Estimated by a model fitted to DFT

monoclinic HfO2, Ca_Hf substitutional defect as a nearest neighbour of As occupying one O site; estimated HSE06; fixed-charge binding energy (q = -2) 0.37 eV